Machine-learning estimates, not calculations

compound	space group	case	theory	result
monoclinic ZrO2	-	Lu_Zr substitutional defect paired with a single O interstitial at nearest-neighbour distance	estimated HSE06	binding energy of the complex formed via Lu_Zr(-1) + O_i(0) → Lu_Zr–O_i(-1) 0.25 eV
zinc-blende GaSb	F-43m	interstitial F next to interstitial F	ML-estimated HSE06	E_B (neutral) 0.84 eV
zinc-blende GaAs	F-43m	Zr_Ga-Be_i pair	ML-HSE06	binding energy of the +3 complex -0.56 eV
InGaZnO4	P2/m	Sr on Zn's site next to Sr on Zn's site, an ordered alloy	ML-estimated HSE06	binding energy (attraction positive) for Sr_Zn(0) + Sr_Zn(+1) → Sr_Zn–Sr_Zn(+1) 0.14 eV
c-In2O3	-	1NN complex of the C_i defect with the N_O substitutional defect	surrogate HSE06	stabilization energy of the pair in N_O(-1) + C_i(+2) → N_O–C_i(+1) 2.35 eV
Cu2O	Pn-3m	Sn_Cu-Li_i complex	ML-predicted HSE06	binding energy for all-neutral constituents 0.77 eV
diamond	-	Mn-on-C substitution directly beside the Bi_C substitutional defect	estimated HSE06	association energy for Bi_C(0) + Mn_C(0) → Bi_C–Mn_C(0) 2.85 eV
diamond cubic Si	-	Au_Si-Co_i complex	ML-estimated HSE06	binding energy (attraction positive) for Au_Si(-1) + Co_i(+1) → Au_Si–Co_i(0) 1.04 eV